Task: estimate the ML model of the study of adsorption in HSE06+D4 (starting from r2SCAN's structures) result for Zr<sub>10</sub>CrSi<sub>4</sub>P<sub>6</sub> (100) in Cmc2<sub>1</sub>.
Answer: OH adsorption energy (HSE06+D4) -1.65 eV

Q: What does ML-HSE06 hybrid DFT give for C10H10N2NaO4ReS2 in P-1?
A: The predicted energy gap is 3.18 eV.

Q: What does ML-r2SCAN+rVV10 with HSE06 band edges give for monolayer arsenene on Pt3Sn(111) (remark: this method failed a lab check)?
A: The n-type Schottky barrier is 0.74 eV.

Q: What does ML-r2SCAN+rVV10 give for the (001) surface of V2O5 in C2/m?
A: The valence band maximum below the vacuum level is 9.28 eV.

Task: estimate the ML-r2SCAN meta-GGA result for HfNb on amorphous ZrO2 (remark: a learned potential made the glass).
Answer: work of separation W<sub>sep</sub> without relaxation 4.10 J/m^2

Task: estimate the ML-r2SCAN+U+rVV10 result for the (0001) face of yttrium orthoferrite (YFeO<sub>3</sub>) in R-3.
Answer: valence band maximum below the vacuum level 4.55 eV

Q: What does ML-RPBE give for the (110) surface of Sc2SnTe in I-42d?
A: The RPBE adsorption energy of CO is -0.92 eV.

Task: estimate the ML-RPBE result for TaRh<sub>2</sub>Sn (001) in Fm-3m.
Answer: DFT (RPBE) adsorption energy for N* -0.11 eV

Q: What does ML-r2SCAN+rVV10 give for RbBiSeS in R3m?
A: The predicted energy gap is 1.64 eV.

Task: estimate the ML-r2SCAN, quasi-harmonic to first order result for Mg5Sc5Ge6 in C2221.
Answer: mean linear thermal expansion coefficient at 300 K from r2SCAN 13.5 ppm/°C

Q: What does ML-r2SCAN+rVV10 give for amorphous Zn68Pd18W14 oxide (remark: a learned potential made the glass)?
A: The energy of formation is -1.67 eV/atom.

Task: estimate the ML-HSE06 hybrid DFT result for KAl<sub>9</sub>O<sub>14</sub> in P2<sub>1</sub>/c.
Answer: predicted energy gap 6.36 eV

Task: estimate the ML-DFT-LDA result for Sc<sub>6</sub>Rh<sub>5</sub>In (112) in Immm.
Answer: surface energy γ 1.66 J/m^2

Q: What does ML-r2SCAN+rVV10 with HSE06 band edges give for P63/mmc La(0001) on F-43m CuI(100), fit 2 (remark: this method failed a lab check)?
A: The n-type Schottky barrier is 1.24 eV.

Task: estimate the ML model of a learned potential result for Si<sub>15</sub>Ga<sub>13</sub>S<sub>72</sub> glass.
Answer: density (d) 2.11 g/cm^3

Q: What does ML-r2SCAN meta-GGA give for a neutral O monovacancy in CrTi<sub>23</sub>O<sub>48</sub> in Pmmm (μ_O at the O-rich limit)?
A: The formation energy is 1.14 eV.